Estimates for ideal, clean interfaces

antiperovskite Ti3InN(111) grown on Chevrel-phase Mo3Te4(10-11) / surrogate r²SCAN+rVV10 / interfacial work of separation: 1.92 J m-2
hexagonal TaB2(10-11) grown on zinc-blende ZnTe(110) / surrogate r²SCAN+rVV10 (remark: this method failed a lab check: work of separation) / interfacial work of separation: 0.89 J m-2
C15 LuIr2(100) grown on tetragonal Cr5B3(001) / surrogate r²SCAN+rVV10 / interfacial work of separation: 5.1 J m-2
face-centered cubic Ag(100) grown on orthorhombic Sr2In2O5(100) / surrogate r²SCAN+rVV10 (remark: this method failed a lab check: work of separation) / interfacial work of separation: 1.39 J m-2
hexagonal PtSb(10-10) grown on α-Al(100) / surrogate r²SCAN+rVV10 / interfacial work of separation: 1.42 J m-2
hexagonal Mg(10-10) grown on α-Ti3AlC2(0001) / surrogate r²SCAN+rVV10 / interfacial work of separation: 2.82 J m-2
WC-type ZrTe(10-10) grown on orthorhombic Ir3Si4(100) / surrogate r²SCAN+rVV10 / interfacial work of separation: 1.1 J m-2
Fm-3m Au(100) on Cmce LaOS(110) / surrogate r²SCAN+rVV10 (remark: this method failed a lab check: work of separation) / interfacial work of separation: 0.95 J m-2
Pnma FeB(210) on P4/mmm SrNb4O6(001) / surrogate r²SCAN+rVV10 / interfacial work of separation: 1.46 J m-2
hexagonal Be(0001) grown on AlB2-type YSi2(11-20) / surrogate r²SCAN+rVV10 / interfacial work of separation: 1.94 J m-2
interface between Ag(111) and LaInO3(100) / surrogate r²SCAN+rVV10 (remark: this method failed a lab check: a work of adhesion's change between two substrates) / interfacial work of separation: 0.95 J m-2
hexagonal NaO(10-10) grown on cubic BaZrO3(110) / surrogate r²SCAN+rVV10 / interfacial work of separation: 1.96 J m-2
L12 Ni3Si(110) grown on TaN(10-11) [P-6m2] / surrogate r²SCAN+rVV10 / interfacial work of separation: 4.61 J m-2
Imma Zn2SnO4(100) [spinel (110)] on C2/m BaBiO3(10-1) / surrogate r²SCAN+rVV10 / interfacial work of separation: 1.99 J m-2
trigonal Ni2In3(01-11) grown on tetragonal Ti2N(110) / surrogate r²SCAN+rVV10 / interfacial work of separation: 3.11 J m-2
I-43d Bi4Ge3O12(110) on Fd-3m Ge(111) / surrogate r²SCAN+rVV10 / interfacial work of separation: 1.37 J m-2
P63/mmc PtSn(10-11) on Pnma HfSi(001) / surrogate r²SCAN+rVV10 / interfacial work of separation: 3.06 J m-2
R32 Ni3S2(01-12) on R-3m La2GeI2(0001) / surrogate r²SCAN+rVV10 (remark: this method failed a lab check: work of separation) / interfacial work of separation: 0.66 J m-2
tetragonal HfSiS(001) grown on hexagonal Zr(10-10) / surrogate r²SCAN+rVV10 / interfacial work of separation: 2.28 J m-2
orthorhombic Pt3Ge2(001) grown on monoclinic HfO2(111) / surrogate r²SCAN+rVV10 (remark: this method failed a lab check: work of separation) / interfacial work of separation: 0.81 J m-2
tetragonal Hf2Si(101) grown on orthorhombic Pd7Se4(010) / surrogate r²SCAN+rVV10 / interfacial work of separation: 3.9 J m-2
Pm-3m VTc(100) on I-4 ZnAl2Te4(100) / surrogate r²SCAN+rVV10 (remark: this method failed a lab check: work of separation) / interfacial work of separation: 2.01 J m-2
cubic NaBr(110) grown on cubic AlSb(110) / surrogate r²SCAN+rVV10 / interfacial work of separation: 0.65 J m-2
fcc Rh(111) grown on tetragonal NbTe4(111) / surrogate r²SCAN+rVV10 / interfacial work of separation: 2.44 J m-2
δ-ZnCl2(010) grown on cubic SrSe(100) / surrogate r²SCAN+rVV10 / interfacial work of separation: 0.79 J m-2
interface between Nb(110) and CoSi(001) / surrogate r²SCAN+rVV10 (remark: this method has passed no lab check, and failed one on pairs that react) / interfacial work of separation: 4.34 J m-2
cubic LiZn(111) grown on rhombohedral Bi4Se3(0001) / surrogate r²SCAN+rVV10 / interfacial work of separation: 1.02 J m-2
interface between Rh(111) and W2B(101) / surrogate r²SCAN+rVV10 (remark: this method has passed no lab check, and failed one on pairs that react) / interfacial work of separation: 5.51 J m-2
zinc-blende BeTe(100) grown on orthorhombic LaScO3(100) / surrogate r²SCAN+rVV10 / interfacial work of separation: 1.59 J m-2
Pnma Ca2Si(001) on P-3m1 AgScSe2(10-12) / surrogate r²SCAN+rVV10 / interfacial work of separation: 1.24 J m-2
cubic SrHg(100) grown on rhombohedral NaLuS2(10-14) / surrogate r²SCAN+rVV10 (remark: this method failed a lab check: work of separation) / interfacial work of separation: 0.97 J m-2
I4/mcm V5Si3(100) on P63/mmc AuSn(10-11) / surrogate r²SCAN+rVV10 / interfacial work of separation: 3.16 J m-2